Estimates for ideal, clean interfaces

Compound & Method & Remark & Result \\
\hline
hexagonal Nb$_{2}$GaC(10$\bar{1}$0) covered by tetragonal In(110) & ML-predicted r2SCAN+rVV10 & - & interface separation energy 1.69 J/m^2 \\
P-421c Pd4S(001) on R-3m CdCN2(01-12) & ML-predicted r2SCAN+rVV10 & this method failed a lab check: work of separation & interface separation energy 1.35 J/m^2 \\
Ce(001) on Y2SiO5(001) (X2 oxyorthosilicate structure) & ML-predicted r2SCAN+rVV10 & this method failed a lab check: a work of adhesion's change between two substrates & work of interfacial separation per unit area 1.47 J/m^2 \\
Pm-3m YAg(100) on Pm-3m PdCu3(110) & ML-predicted r2SCAN+rVV10 & - & interface separation energy 4.1 J/m^2 \\
Fm-3m BaF2(111) on R-3m YOF(0001) & ML-predicted r2SCAN+rVV10 & - & interface separation energy 0.53 J/m^2 \\
TiO$_{2}$(101) [I4$_{1}$/amd] covered by hexagonal ZrB$_{2}$(11$\bar{2}$0) & ML-predicted r2SCAN+rVV10 & this method failed a lab check: work of separation & interface separation energy 2.05 J/m^2 \\
hexagonal Tl(0001) covered by cubic Ta(100) & ML-predicted r2SCAN+rVV10 & - & interface separation energy 2.25 J/m^2 \\
rhombohedral LaCuO$_{3}$(01$\bar{1}$2) covered by orthorhombic PdSi(011) & ML-predicted r2SCAN+rVV10 & - & interface separation energy 4.21 J/m^2 \\
hexagonal MoC(10$\bar{1}$0) covered by cubic LaRh$_{2}$(111) & ML-predicted r2SCAN+rVV10 & - & interface separation energy 3.47 J/m^2 \\
rhombohedral GaGeTe(0001) covered by orthorhombic Zn$_{2}$SnO$_{4}$(010) [spinel (110)] & ML-predicted r2SCAN+rVV10 & - & interface separation energy 0.44 J/m^2 \\
cubic Sc$_{4}$C$_{3}$(100) covered by tetragonal IrO$_{2}$(110) & ML-predicted r2SCAN+rVV10 & this method failed a lab check: work of separation & interface separation energy 4.56 J/m^2 \\
tetragonal TiSb$_{2}$(110) covered by tetragonal Nb$_{5}$Se$_{4}$(110) & ML-predicted r2SCAN+rVV10 & - & interface separation energy 1.06 J/m^2 \\
hexagonal Ta$_{2}$GaC(0001) covered by cubic Cr$_{3}$Si(111) & ML-predicted r2SCAN+rVV10 & - & interface separation energy 5.74 J/m^2 \\
cubic SrS(100) covered by cubic ScAs(100) & ML-predicted r2SCAN+rVV10 & this method failed a lab check: work of separation & interface separation energy 0.46 J/m^2 \\
Fd-3m LuRh2(111) on Fm-3m Au(100) & ML-predicted r2SCAN+rVV10 & - & interface separation energy 3.47 J/m^2 \\
hexagonal HfB$_{2}$(10$\bar{1}$1) covered by tetragonal TaMoN(001) & ML-predicted r2SCAN+rVV10 & - & interface separation energy 2.37 J/m^2 \\
Fm-3m ThSe(100) on Cmcm NbB(001) & ML-predicted r2SCAN+rVV10 & - & interface separation energy 3.04 J/m^2 \\
hexagonal Ti$_{2}$AlC(0001) covered by trigonal Ti$_{3}$O(0001) & ML-predicted r2SCAN+rVV10 & - & interface separation energy 4.45 J/m^2 \\
rhombohedral MgB$_{9}$N(01$\bar{1}$5) covered by hexagonal FeSn(20$\bar{2}$1) & ML-predicted r2SCAN+rVV10 & this method failed a lab check: work of separation & interface separation energy 2.62 J/m^2 \\
cubic RbF(100) covered by cubic V$_{3}$Sb(100) & ML-predicted r2SCAN+rVV10 & this method failed a lab check: work of separation & interface separation energy 0.75 J/m^2 \\
Li$_{2}$CO$_{3}$(001) (zabuyelite type)–Cr(110) interface & ML-predicted r2SCAN+rVV10 & this method failed a lab check: a work of adhesion's change between two substrates & work of interfacial separation per unit area 0.44 J/m^2 \\
P21/c Ag2SiS3(001) on Fm-3m CaS(100) & ML-predicted r2SCAN+rVV10 & - & interface separation energy 0.57 J/m^2 \\
cubic BaF$_{2}$(111) covered by hexagonal Cd(0001) & ML-predicted r2SCAN+rVV10 & this method failed a lab check: work of separation & interface separation energy 0.35 J/m^2 \\
O-terminated PdCoO$_{2}$(0001) (delafossite type)–Cu$_{3}$Au(111) interface & ML-predicted r2SCAN+rVV10 & this method has passed no lab check, and failed one on pairs that react & work of interfacial separation per unit area 2.51 J/m^2 \\
I4/mmm Sr4As2O(001) on I-42d SiO2(001) & ML-predicted r2SCAN+rVV10 & - & interface separation energy 2.74 J/m^2 \\
hexagonal La(0001) covered by cubic ZrW$_{2}$(100) & ML-predicted r2SCAN+rVV10 & - & interface separation energy 3.18 J/m^2 \\
tetragonal Hf$_{2}$Si(211) covered by orthorhombic BaPd(010) & ML-predicted r2SCAN+rVV10 & - & interface separation energy 1.71 J/m^2 \\
cubic Nb$_{3}$Pt(110) covered by cubic LuRh$_{2}$(110) & ML-predicted r2SCAN+rVV10 & - & interface separation energy 5.47 J/m^2 \\
InSe(0001) [P$\bar{6}$m2] covered by tetragonal YVO$_{4}$(100) & ML-predicted r2SCAN+rVV10 & - & interface separation energy 0.28 J/m^2 \\
cubic YNi$_{2}$(100) covered by orthorhombic Y$_{4}$C$_{5}$(110) & ML-predicted r2SCAN+rVV10 & - & interface separation energy 2.61 J/m^2 \\
cubic PdAs$_{2}$(111) covered by orthorhombic PtGe$_{2}$(110) & ML-predicted r2SCAN+rVV10 & - & interface separation energy 1.82 J/m^2 \\
hexagonal MoTe$_{2}$(0001) covered by rhombohedral RbDyO$_{2}$(0001) & ML-predicted r2SCAN+rVV10 & - & interface separation energy 0.28 J/m^2 \\